# Learned estimates of DFT results for known or invented materials

With ML-r²SCAN, we obtain for tetragonal Mn₂IrAl (I-4m2, no. 119) an interband ε2 (0.5 eV) of 30.
Calculations on tetragonal YbCoIn₅ (P4/mmm, no. 123) with ML-r²SCAN yield an interband ε2 (0.5 eV) of 52.
With ML-r²SCAN, we obtain for ErPdSi (Pnma) an interband ε2 (0.5 eV) of 35.
Calculations on Zr2Ti3In3 (Immm) with ML-r²SCAN yield an interband ε2 (0.5 eV) of 54.
With ML-r²SCAN, we obtain for monoclinic Nb₅Co₃SiTcB₂Mo₄ (P2/m, no. 10) an interband ε2 (0.5 eV) of 76.
Calculations on Zr2Zn3Cu2Ni13 (Immm) with ML-r²SCAN yield an interband ε2 (0.5 eV) of 100.
With ML-r²SCAN, we obtain for rhombohedral Sc₄NiZn₂Ga (R-3m, no. 166) an interband ε2 (0.5 eV) of 45.
With ML-r²SCAN, we obtain for tetragonal Y₂Zn (I-42m, no. 121) an interband ε2 (0.5 eV) of 61.
Calculations on tetragonal ThTi₂AuN (P4/mmm, no. 123) with ML-r²SCAN yield an interband ε2 (0.5 eV) of 37.
Calculations on rhombohedral Sc₃Cu₈Zn (R3m, no. 160) with ML-r²SCAN yield an interband ε2 (0.5 eV) of 117.
Calculations on rhombohedral SrSc₇Hf₈N₁₆ (R-3m, no. 166) with ML-r²SCAN yield an interband ε2 (0.5 eV) of 20.
Calculations on monoclinic Ca₄ZnP (P2/c, no. 13) with ML-r²SCAN yield an interband ε2 (0.5 eV) of 34.
Calculations on triclinic TiCuSiMo₁₅Rh₅ (P1, no. 1) with ML-r²SCAN yield an interband ε2 (0.5 eV) of 133.
Calculations on orthorhombic HoTa₃P₆Ir₇ (Cmmm, no. 65) with ML-r²SCAN yield an interband ε2 (0.5 eV) of 40.
With ML-r²SCAN, we obtain for Ca2TaRu3Ge4 (P-4m2) an interband ε2 (0.5 eV) of 50.
With ML-r²SCAN, we obtain for orthorhombic Ta₁₄RhSn (Cmmm, no. 65) an interband ε2 (0.5 eV) of 109.
Calculations on Y2LuGaOs2Pt (I-4m2) with ML-r²SCAN yield an interband ε2 (0.5 eV) of 64.
With ML-r²SCAN, we obtain for trigonal YMgRh₂Si₂ (P-3m1, no. 164) an interband ε2 (0.5 eV) of 38.
With ML-r²SCAN, we obtain for orthorhombic La₁₈Sc₄AgSn₂Rh₂ (Pmmn, no. 59) an interband ε2 (0.5 eV) of 90.
Calculations on cubic Ti₃Al₄FeNi₁₂ (Pm-3n, no. 223) with ML-r²SCAN yield an interband ε2 (0.5 eV) of 65.
Calculations on hexagonal NaTiCS (P6₃mc, no. 186) with ML-r²SCAN yield an interband ε2 (0.5 eV) of 5.
With ML-r²SCAN, we obtain for hexagonal CrMnAlC (P6₃mc, no. 186) an interband ε2 (0.5 eV) of 37.
Calculations on orthorhombic NbRh₄Ga₃ (Pmma, no. 51) with ML-r²SCAN yield an interband ε2 (0.5 eV) of 50.
Calculations on orthorhombic NiPt₃Se₄ (Amm2, no. 38) with ML-r²SCAN yield an interband ε2 (0.5 eV) of 5.